About these data: all values are estimated by a machine-learned model of the named method and are neither calculated nor measured. Some random noise has been added.

With the estimated HSE06 functional, the incremental binding energy (separate cluster and interstitial minus the combined complex, all neutral) for the Pt_i defect trapped by the SV complex in germanium works out to about 3.3 eV.
The estimated HSE06 data give the binding energy (drop in energy from two distant neutral defects to one neutral pair) for a defect pair in SiGe, ordered as zinc blende (the real alloy is random) with one Hf atom in an interstitial position next to the H-on-Si substitution as about 3.1 eV.
In the case of SiGe, ordered as zinc blende (the real alloy is random) containing the C-on-Ge substitution and an extra N atom between lattice sites as nearest neighbours, the complex binding energy (sum of the two neutral formation energies minus that of the neutral pair) from estimated HSE06 is about 1.6 eV.
Note that the estimated r2SCAN best-site segregation energy (interface minus semiconductor interior) for a substitutional Be atom at an interface site in the amorphous Ta0.9Nb0.1O2.5/Si(001) stack (remark: an idealized interface; a learned potential made the glass) is -1.26 eV.
Within estimated HSE06, the defect-pair binding energy for one In atom in place of a host Mo atom and a single Ca atom replacing Mo in adjacent positions in the monolayer MoS2 lattice (remark: all defects neutral) comes to 1.0 eV.
Result for Au on Si(111) with an interstitial Ni atom at the interface (remark: an idealized interface), estimated r2SCAN level, best-site segregation energy (interface minus semiconductor interior): -1.1 eV.
Estimated segregation energy per dopant atom for As on the Si sublattice located at the Si(001)/amorphous Al0.6Nd0.4O1.5 boundary (remark: an idealized interface; a learned potential made the glass) (estimated r2SCAN): about -0.53 eV.
Based on estimated r2SCAN+rVV10, the relaxed separation work (lower of the values for leaving the impurity on the film or on the substrate) for Sn(100)/ZrSiO4(100) (zircon structure) with 10.1 atoms of Cl per square nanometre between film and substrate (remark: this method failed a lab check: a work of adhesion's change between two substrates) is estimated at about 0.4 J/m².
Evaluating the relaxed work of adhesion for Pd(111) on orthorhombic perovskite-type SrSnO3(001) with Cl at 10.8 atoms per nm² where the two meet (remark: this method failed a lab check: a work of adhesion's change between two substrates) with estimated r2SCAN+rVV10 gives 0.83 J/m2.
Within the estimated HSE06 approximation, the interstitial-to-cluster binding energy for Ag at an interstitial site added to a vacant site bordered by one P in substitutional positions in germanium (remark: all defects neutral) takes the value 3.79 eV.
Within the estimated HSE06 approximation, the total cluster binding energy for the BIn2V cluster in Si (remark: all defects neutral) takes the value 4.04 eV.
Based on estimated HSE06, the binding energy (neutral pair relative to its separate neutral parts, positive if bound) for SiGe, ordered as zinc blende (the real alloy is random) with Pt substituting for Ge sitting right next to substitutional Fe on the Si site is estimated at about 0.5 eV.
Turning to a defect pair in HfZrO4 (Pc) with an interstitial Ta atom next to the W_i defect, the estimated HSE06 pair dissociation energy (energy needed to split the neutral pair into isolated neutral defects) amounts to 1.16 eV.
